Machine-learning estimates, not calculations

With ML-predicted HSE06, we obtain for one F atom in an interstitial position directly beside a single Li atom replacing Si in diamond cubic Si [Fd-3m] a binding energy with pair and constituents neutral of 2.71 eV.
Calculations on a single Ga atom replacing Mo with substitutional K on the Mo site as its nearest neighbour in 2H-MoS2 with surrogate HSE06 yield a pair binding energy at total charge -1 of 1.53 eV.
With estimated HSE06, we obtain for Al on Hf's site next to interstitial O in ferroelectric orthorhombic HfO2 (remark: shallow levels aren't counted) a CBM-referenced depth of ε(+2/+1) of 5.39 eV.
With ML-HSE06, we obtain for a nearest-neighbor pair of Se on the O site and a N atom occupying an O site in α-quartz SiO2 an energy gain upon N_O(+1) + Se_O(+2) → N_O–Se_O(+3) of 1.34 eV.